Estimates, from a fitted model

Columns: ML-estimated coefficient of thermal conductivity [W/(cm K)]; ML-estimated Young's modulus [GPa]; ML-estimated enthalpy of formation [eV per atom]
MgTm2Te4: 0.015, 46, -1.4
ZnO0.97S0.03: 0.22, 120, -1.8
Ba0.9Sr0.1O: 0.013, 100, -2.9
Ga3NiY: 0.21, 130, -0.63
SnHgAs2 (space group I-42d): 0.028, 61, -0.03
Ni5N2: 0.21, 190, 0.00
Zr0.79Ge0.21NiGd: 0.072, 90, -0.48
Cd1.15In1.7Sn0.138Pb0.012O4: 0.047, 130, -1.7